A machine-learned model estimated all of the following values to approximate the stated functional; they are not calculations or measurements. Some random noise has been added.

Note that the surrogate r2SCAN+rVV10 relaxed work of separation for Pb(111) bonded to Ti-ended Ti2AlC(0001) (211 MAX structure) with 1.14 ML of C in between (remark: this method has passed no lab check, and failed one on pairs that react) is about 0.9 J/m².
Note on the Pt(111)/SrMoO4(001) (scheelite structure) boundary decorated with Mg at an areal density of 3.4 nm^-2 (remark: this method failed a lab check: a work of adhesion's change between two substrates): work of adhesion (energy per area to part the interface into relaxed surfaces, leaving the impurity where the energy is lower) with surrogate r2SCAN+rVV10 is 1.1 J/m2.
For a film of Sn(100) on ZnWO4(010) (wolframite structure) with 6.6e14 atoms/cm² of P at the interface (remark: not checked against measurements), we find the surrogate r2SCAN work of separation to be 0.02 J/m2.
Density functional theory with surrogate r2SCAN+rVV10 puts the relaxed separation work for the Pd(001)/B-ended CuAl2-type Mo2B(001) stack with an amount of H equivalent to 1/3 ML between the layers (remark: this method has passed no lab check, and failed one on pairs that react) at 4.1 J/m².
In the surrogate r2SCAN description of a layer of Al3Sc(111) on a substrate of TiSi(001) (FeB structure) with O at a coverage of 0.60 ML sandwiched between them (remark: not checked against measurements), the relaxed work of separation (cost per unit area of detaching the film, with the impurity on the more favourable face) is about 0.7 J/m2.
The table lists the surrogate r2SCAN+rVV10 relaxed separation work for a film of Bi(0001) on WO3(-101) (monoclinic tungsten trioxide structure) with S impurities at 1.4e15 cm⁻² at the interface (remark: this method failed a lab check: a work of adhesion's change between two substrates) as about 0.35 J/m2.
In surrogate r2SCAN, the film-substrate work of separation (including relaxation, with the impurity remaining on the surface where it is more stable) associated with Sn(100) on Co-ended FeSi-type CoSi(111) with Cl at a dose of 1.4e15 cm^-2 trapped beneath the film (remark: not checked against measurements) is about 0.69 J/m².
The surrogate r2SCAN number for the film-substrate work of separation (including relaxation, with the impurity remaining on the surface where it is more stable) of the interface between Rh(111) and MgO(110) (rock salt structure) containing 2.4 atoms/nm² of B (remark: not checked against measurements) is 2.2 J/m².
